Crystal  Theory  Remark  n-type barrier height [eV]
rhombohedral Sb (0001) on top of hexagonal SrP (10-10)  ML-r2SCAN+rVV10 with HSE06 band edges  this method failed a lab check  0.44
Fm-3m VN(100) on Pnnm InS(010)  ML-r2SCAN+rVV10 with HSE06 band edges  this method failed a lab check  0.58
cubic LaPd<sub>3</sub> (111) on top of orthorhombic CaCl<sub>2</sub> (010), coincidence cell 3  ML-r2SCAN+rVV10 with HSE06 band edges  this method failed a lab check  2.78
hexagonal Dy (0001) on top of orthorhombic SrCO<sub>3</sub> (100)  ML-r2SCAN+rVV10 with HSE06 band edges  this method failed a lab check; 4f levels left out  1.24
α-Ga (111) on top of cubic MgS (100)  ML-r2SCAN+rVV10 with HSE06 band edges  this method failed a lab check  1.44
hexagonal Ta<sub>3</sub>AlC<sub>2</sub> (0001) on top of hexagonal CdSe (0001)B, coincidence cell 3  ML-r2SCAN+rVV10 with HSE06 band edges  this method failed a lab check  -0.08
L12 Ni<sub>3</sub>Si (100) on top of orthorhombic AlInN<sub>2</sub> (010) [wurtzite (10-10)]  ML-r2SCAN+rVV10 with HSE06 band edges  this method failed a lab check  0.73
η′-Cu<sub>6</sub>Sn<sub>5</sub> (001) on top of pyroxene-type BiGaO<sub>3</sub> (010)  ML-r2SCAN+rVV10 with HSE06 band edges  this method failed a lab check  0.76
hexagonal Ru (0001) on top of M'-GdTaO<sub>4</sub> (010)  ML-r2SCAN+rVV10 with HSE06 band edges  this method failed a lab check; 4f levels left out  1.26
WC-type MoP (10-11) on top of β-TeO<sub>3</sub> (01-12)  ML-r2SCAN+rVV10 with HSE06 band edges  this method failed a lab check  -0.14
cubic TiC (100) on top of rhombohedral KSmS<sub>2</sub> (10-14)  ML-r2SCAN+rVV10 with HSE06 band edges  this method failed a lab check; 4f levels left out  1.46
1T-PtTe<sub>2</sub> (0001) on top of triclinic Bi<sub>4</sub>O<sub>7</sub> (010)  ML-r2SCAN+rVV10 with HSE06 band edges  this method failed a lab check  1.18